At the ML-DFT-r2SCAN level, CaAlSi4N7 (R-3c) shows an E_f of -1.36 eV atom⁻¹.

According to ML-DFT-r2SCAN, RhPbTe (P2₁/c) has an E_f of -0.39 eV atom⁻¹.

According to ML-DFT-r2SCAN, Al₂MoHf₃ (112̄1) (P3̄m1) has a vacuum work function of 3.83 eV.

At the ML-DFT-r2SCAN level, AlAuPt₆ (010) (Cm) shows a vacuum work function of 5.31 eV.

At the ML-BEEF-vdW, on RPBE's structures level, Rh₂MgAs (110) (P4/mmm) shows a BEEF-vdW hydrogen adsorption energy E_ads of -0.46 eV.

According to ML-DFT-r2SCAN, the CoIn₂/silicon(100) interface, with C segregation has an energy per unit interface area of 0.81 J/m².

According to ML-DFT-r2SCAN, SiO₂/HfO₂ (amorphous, oxide dipole layer with Po/Mg = 75/25) (remark: a learned potential made the glass; this method failed a lab check; the HfO2 is largely crystalline) has a ΔV_T of -0.782 V.

At the ML-DFT-r2SCAN level, W₂ScTlO₈ (P3̄m1) shows a κ_L (avg., isotopically pure, 300 K, r2SCAN-BTE) of 1.04 W/mK.

According to ML-r2SCAN+rVV10 with HSE06 band edges, a cubic TmMg(110) contact on cubic magnesium aluminate (100), lattice match 2 (remark: this method failed a lab check; 4f levels left out) has a Schottky barrier to the conduction band of 2.27 eV.

At the ML-r2SCAN+rVV10 level, SnY₁₂Ge₂Te₁₂ (R3m) shows a predicted energy band gap of 0.00 eV.

At the ML-DFT-r2SCAN level, AgHf₃N (112) (Cmcm) shows a vacuum work function of 3.79 eV.

According to ML-r2SCAN+U, with HSE06's ε∞, Mn₈CuY₇Te₈O₄₈ (P1) has an ε(0) of 12.9.

According to ML-DFT-r2SCAN, InMgCaSiAs (011̄2) (P3m1) has a surface energy γ of 0.75 J/m².

According to ML-r2SCAN+rVV10, 1L platinum disulfide/iridium(110) has a W_ad (unrelaxed) of 2.30 J/m².

According to ML-r2SCAN+D3, amorphous As49Te29Se22 (remark: a learned potential made the glass) has a formation energy per atom of 0.07 eV atom⁻¹.

At the ML-PBEsol+SOC level, SnCa (P6₃/mmc) shows a resistivity ρ at 300 K of 48 μΩ·cm.

At the ML-DFT-r2SCAN level, a crystalline Nb₃Cr electrode on a-ZrO₂ (remark: a learned potential made the glass; this method failed a lab check) shows an effective workfunction Φ_eff of 3.67 eV.

At the ML model of a learned potential level, amorphous Al₀.₄₇Ta₀.₂₈Bi₀.₂Si₀.₀₅O₁.₈₁ shows a ρ of 5.22 g cm⁻³.

At the ML-DFT-r2SCAN level, Mo₂BiAgSe₈ (I4̄) shows a bulk modulus of 34.2 GPa.

According to ML-DFT-r2SCAN, Tc₉Zn₃N₆O₂ (0001) (P3̄1m) has a vacuum work function of 6.03 eV.

At the ML-DFT-HSE06 level, amorphous scandium magnesium oxynitride (Sc₀.₆Mg₀.₄O₀.₈₂₁N₀.₃₁₉) (remark: a learned potential made the glass) shows a predicted electronic band gap taking tail states into account of 3.52 eV.

At the ML model of a learned potential level, amorphous aluminum silicon oxynitride (Al₀.₆₁Si₀.₃₉O₁.₄₅₃N₀.₁₆₁) shows a ρ of 2.70 g cm⁻³.

According to ML-DFT-r2SCAN, the neutral point defect Va_Mg in BiVMg₂TeO₈ (P2₁/c) (under magnesium-rich conditions) has a defect formation energy of 8.62 eV.

According to ML-DFT-r2SCAN, IrCaSi (001) (P4/nmm) has a vacuum work function of 2.44 eV.

According to ML-HSE06+SOC, CdSe/GaAs0.75P0.25 on GaAs(001) (remark: this method failed a lab check) has a valence band offset of CdSe with respect to GaAs₀.₇₅P₀.₂₅ of -0.51 eV.

At the ML-DFT-r2SCAN level, Co₄LaKP₄ (201) (P4/mmm) shows a vacuum work function of 3.55 eV.

At the ML-DFT-r2SCAN level, K₂AsF₅ (Cmcm) shows a m_h of 10.9 m_0.

According to ML-DFT-r2SCAN, Na₂CaSrO₄ (I4/mmm) has a m_h of 2.32 m_0.

According to ML-r2SCAN+rVV10, monolayer HfSe2 on Zr(0001) has a W_ad (unrelaxed) of 2.17 J/m².

According to ML-r2SCAN with HSE06's shift, amorphous hafnium calcium zirconium oxynitride (Hf₀.₅₉Ca₀.₂₈Zr₀.₁₃O₀.₉₃₃N₀.₅₂₅) (remark: a learned potential made the glass; this method failed a lab check) has a predicted E_g (Tauc) of 3.49 eV.

According to ML-DFT-r2SCAN, CaNiCuZn (R3m) has a modulus of rigidity of 30.5 GPa.

At the ML-r2SCAN+rVV10 level, bilayer AgCN2H3 (remark: this method failed a lab check) shows an ideal work of separation of 0.357 J/m².